Machine-learning estimates, not calculations

{"formula": "V(111) on top of Co2Si(001)", "xc": "surrogate r2SCAN+rVV10", "W_sep [J/m²]": 5.61}
{"formula": "PaAs2(001) on top of hexagonal Co(0001)", "xc": "surrogate r2SCAN+rVV10", "W_sep [J/m²]": 2.78}
{"formula": "Mo3Ge(110) on top of CsGeI3(11-20)", "xc": "surrogate r2SCAN+rVV10", "remark": "this method failed a lab check: work of separation", "W_sep [J/m²]": 2.04}
{"formula": "Fm-3m Yb(110) on Ia-3 Dy2O3(110)", "xc": "surrogate r2SCAN+rVV10", "remark": "this method failed a lab check: work of separation", "W_sep [J/m²]": 1.58}
{"formula": "FeCo(110) on top of ZnAl2S4(110)", "xc": "surrogate r2SCAN+rVV10", "remark": "this method failed a lab check: work of separation", "W_sep [J/m²]": 1.54}
{"formula": "Fe4N(111) on top of Os(0001)", "xc": "surrogate r2SCAN+rVV10", "W_sep [J/m²]": 5.98}
{"formula": "NiWO4(120) on top of NaMgF3(010)", "xc": "surrogate r2SCAN+rVV10", "W_sep [J/m²]": 1.17}
{"formula": "V3S(101) on top of Ta2N(10-10)", "xc": "surrogate r2SCAN+rVV10", "W_sep [J/m²]": 4.18}
{"formula": "V3Si(111) on top of V2AlC(0001)", "xc": "surrogate r2SCAN+rVV10", "W_sep [J/m²]": 4.63}
{"formula": "R-3c CaCO3(0001) on P3121 GaAsO4(0001)", "xc": "surrogate r2SCAN+rVV10", "W_sep [J/m²]": 1.49}
{"formula": "Cmce CoGe2(111) on I4/mmm In(101)", "xc": "surrogate r2SCAN+rVV10", "W_sep [J/m²]": 1.54}
{"formula": "Im-3m Li(110) on Pnnm RuP2(010)", "xc": "surrogate r2SCAN+rVV10", "remark": "this method failed a lab check: work of separation", "W_sep [J/m²]": 2.08}
{"formula": "Ag2ZnSnS4(001) on top of AgCl(100)", "xc": "surrogate r2SCAN+rVV10", "W_sep [J/m²]": 0.7}
{"formula": "Ti3AlC(100) on top of SiC2N4(100)", "xc": "surrogate r2SCAN+rVV10", "remark": "this method failed a lab check: work of separation", "W_sep [J/m²]": 2.18}
{"formula": "Sn(110) on top of hexagonal CdSe(10-10)", "xc": "surrogate r2SCAN+rVV10", "remark": "this method failed a lab check: work of separation", "W_sep [J/m²]": 0.58}
{"formula": "ScS(100) on top of cubic CdSe(110)", "xc": "surrogate r2SCAN+rVV10", "remark": "this method failed a lab check: work of separation", "W_sep [J/m²]": 0.51}